Surrogate-model predictions for real and hypothetical materials:

With ML-r2SCAN, we obtain for lutetium boride (LuB2) (P6/mmm, no. 191) a daylight through a 10 nm film of 44.0 %.
Calculations on intermetallic Rh2PdPt (P4/mmm, no. 123) with ML-r2SCAN yield a daylight through a 10 nm film of 14.0 %.
With ML-r2SCAN, we obtain for intermetallic ScCu4Zn4 (I4/mmm, no. 139) a daylight through a 10 nm film of 23.1 %.
Calculations on intermetallic HoMgSn (I4/mmm, no. 139) with ML-r2SCAN yield a daylight through a 10 nm film of 28.5 %.